Machine-learned estimates follow: all values approximate what the named method would give, and none is a calculation or measurement. Some random noise has been added.

Using estimated HSE06, we find that the stepwise interstitial binding energy for interstitial hafnium added to a vacancy with four Bi on neighbouring lattice sites in diamond cubic silicon (Fd-3m, no. 227) (remark: all defects neutral) is about 0.6 eV.
Estimated HSE06 binding energy (positive if they attract) (between neutral defects) for Nb on In's site next to Si on Ga's site in CuAu-I ordered InGaAs2 (P-4m2, an ordered alloy): 0.18 eV.
The estimated HSE06 number for the binding energy E_b (neutral pair from neutral constituents, positive if bound) of a lithium–oxygen defect pair (Li_Mo–O_i) in molybdenite (MoS2) (P6_3/mmc) is 0.3 eV.
For Tl(0001)/antifluorite-type Na$_2$O(111) with 0.56 ML of magnesium between film and substrate (remark: this method failed a lab check: a work of adhesion's change between two substrates), estimated r²SCAN+rVV10 gives the impurity-modified work of separation as 1.0 J/m2.
The relaxed separation energy per unit area obtained with estimated r²SCAN+rVV10 for tungsten carbide-type MoC(10$\bar{1}$0) covered first with a sheet density of 1.1e15 nitrogen atoms per cm² and then with Re(0001) (remark: this method has passed no lab check, and failed one on pairs that react) is about 2.8 J/m2.
In estimated r2SCAN, the work of separation associated with Li(110) on wurtzite-type AlN(11$\bar{2}$0) with 1/3 ML of hydrogen between them (remark: not checked against measurements) is 1.45 J/m2.
Estimated r2SCAN | the NiAl(110)/rutile-type MgF$_2$(100) interface after the addition of chlorine at a coverage of 1/4 ML (remark: not checked against measurements) | relaxed work of separation (impurity left on the energetically preferred surface) | about 0.02 J/m2
Result for Nb on Ga's site next to interstitial Cr in InGaZnO4 (P2/m, an ordered alloy), estimated HSE06 level, complex binding energy (positive = bound) for neutral pair from neutral constituents: about 0.02 eV.
At the estimated r2SCAN level, the interface segregation energy (lowest-energy interface site minus semiconductor bulk site) for antimony substituting for Ge at the interface that Ge(001) forms with a-AlLaO$_3$ (remark: an idealized interface; a learned potential made the glass) is about -0.3 eV.
